Machine-learning estimates, not calculations

{"formula": "Ga(010) on BaO-ended BaSnO3(001) (cubic perovskite structure)", "xc": "ML-r2SCAN+rVV10", "remark": "this method failed a lab check: a work of adhesion's change between two substrates", "work of separation W_sep [J/m2]": 0.93}
{"formula": "Cmcm Nb2B3(010) on Pm-3m TmTl(110)", "xc": "ML-r2SCAN+rVV10", "work of separation W_sep [J/m2]": 3.1}
{"formula": "Pm-3m NbRh3(100)/I41/amd YSi2(103) interface", "xc": "ML-r2SCAN+rVV10", "work of separation W_sep [J/m2]": 4.97}
{"formula": "Pt3Sn(111) on WO3(001) (monoclinic tungsten trioxide structure)", "xc": "ML-r2SCAN+rVV10", "remark": "this method failed a lab check: a work of adhesion's change between two substrates", "work of separation W_sep [J/m2]": 0.67}
{"formula": "Pm-3m Ni3Si(110)/I4/mcm Hf2Ge(112) interface", "xc": "ML-r2SCAN+rVV10", "work of separation W_sep [J/m2]": 4.4}
{"formula": "F-43m SiC(110)/Fm-3m Na2Te(110) interface", "xc": "ML-r2SCAN+rVV10", "work of separation W_sep [J/m2]": 0.87}
{"formula": "Cmc21 HfGeTe4(010)/I-42d CdSiAs2(110) interface", "xc": "ML-r2SCAN+rVV10", "work of separation W_sep [J/m2]": 0.32}
{"formula": "I4/mmm Bi2O2Se(112)/P-3m1 ZrS2(0001) interface", "xc": "ML-r2SCAN+rVV10", "work of separation W_sep [J/m2]": 0.39}
{"formula": "Pm-3n Nb3Ge(110) on Fm-3m Co2FeAl(111)", "xc": "ML-r2SCAN+rVV10", "work of separation W_sep [J/m2]": 4.83}
{"formula": "Fm-3m LaH2(110)/Fm-3m HgPo(100) interface", "xc": "ML-r2SCAN+rVV10", "work of separation W_sep [J/m2]": 1.98}
{"formula": "P63/mmc LiO(11-20)/Pm-3m SrTiO3(110) interface", "xc": "ML-r2SCAN+rVV10", "work of separation W_sep [J/m2]": 1.71}
{"formula": "P63/mmc Nb2GaC(0001)/P6222 NbGe2(0001) interface", "xc": "ML-r2SCAN+rVV10", "work of separation W_sep [J/m2]": 4.45}
{"formula": "Pm-3m HfIr3(110)/P6/mmm YSi2(10-11) interface", "xc": "ML-r2SCAN+rVV10", "work of separation W_sep [J/m2]": 4.36}
{"formula": "Pm-3m Pd3Sn(111)/P-3m1 SrZn2P2(0001) interface", "xc": "ML-r2SCAN+rVV10", "remark": "this method failed a lab check: work of separation", "work of separation W_sep [J/m2]": 1.45}
{"formula": "I4/mcm Ni2B(101)/Pnma ZrPtGe(001) interface", "xc": "ML-r2SCAN+rVV10", "work of separation W_sep [J/m2]": 3.65}
{"formula": "Ta(110)/In2O3(0001) (corundum structure) interface", "xc": "ML-r2SCAN+rVV10", "remark": "this method failed a lab check: a work of adhesion's change between two substrates", "work of separation W_sep [J/m2]": 3.63}
{"formula": "P63/mmc Mg(0001)/F-43m GaP(100) interface", "xc": "ML-r2SCAN+rVV10", "remark": "this method failed a lab check: work of separation", "work of separation W_sep [J/m2]": 1.61}
{"formula": "P6/mmm MgB2(10-11)/Fm-3m KI(110) interface", "xc": "ML-r2SCAN+rVV10", "remark": "this method failed a lab check: work of separation", "work of separation W_sep [J/m2]": 0.35}
{"formula": "P-3m1 Er2O2Se(0001)/Pnma MoO3(100) interface", "xc": "ML-r2SCAN+rVV10", "work of separation W_sep [J/m2]": 0.47}
{"formula": "R-3m Ba3As2O8(0001)/Pnma LaInO3(110) interface", "xc": "ML-r2SCAN+rVV10", "work of separation W_sep [J/m2]": 1.16}
{"formula": "Pm-3n W(111) on Pnma Pt2Ge3(100)", "xc": "ML-r2SCAN+rVV10", "work of separation W_sep [J/m2]": 4.91}
{"formula": "Fd-3m ZnAl2O4(110)/Pnma CaSnO3(001) interface", "xc": "ML-r2SCAN+rVV10", "work of separation W_sep [J/m2]": 2.89}
{"formula": "Pm-3m ZrRu(100)/Im-3m Fe(110) interface", "xc": "ML-r2SCAN+rVV10", "work of separation W_sep [J/m2]": 4.26}
{"formula": "I4/mcm Ta2B(001)/P-4m2 AlInP2(001) [zincblende (100)] interface", "xc": "ML-r2SCAN+rVV10", "remark": "this method failed a lab check: work of separation", "work of separation W_sep [J/m2]": 2.83}